Task: estimate the ML-r2SCAN and r2SCAN+rVV10 result for CaAl2Se4 (space group P4/nbm).
Answer: ion-clamped dielectric constant 5.4

Q: What does ML-r²SCAN give for Bi2Te2S (space group R-3m)?
A: The electronic contribution to the dielectric constant from r2SCAN is 18.

Task: estimate the ML-r2SCANh result for SbAs3P3RhO18 (space group Cc).
Answer: ion-clamped dielectric constant 3.1

Q: What does ML-r2SCANh give for Np4Sc3GaS16 (space group R3c)?
A: The ion-clamped dielectric constant is 8.

Task: estimate the ML-HSE result for CaTi(PO4)2 (space group C2/m).
Answer: ion-clamped dielectric constant 3.2

Q: What does ML-r²SCAN give for CsNbSCl4 (space group C2)?
A: The electronic contribution to the dielectric constant from r2SCAN is 3.4.

Q: What does ML-r²SCAN give for BSbO4 (space group P-1)?
A: The ion-clamped dielectric constant is 3.5.

Q: What does ML-r²SCAN give for Sc4SeS5 (space group Cm)?
A: The electronic contribution to the dielectric constant from r2SCAN is 7.4.

Q: What does ML-HSE give for GeSbO(PO4) (space group P-1)?
A: The ion-clamped dielectric constant is 3.5.

Q: What does ML-r2SCANh give for ZnCrO4 (space group C2/m)?
A: The ion-clamped dielectric constant is 3.9.

Q: What does ML-r2SCAN+U give for HfZrV4O14 (space group Pca21)?
A: The ion-clamped dielectric constant is 3.8.

Task: estimate the ML-r²SCAN result for CsSr2Nb3O10 (space group P4/mmm).
Answer: electronic contribution to the dielectric constant from r2SCAN 4.3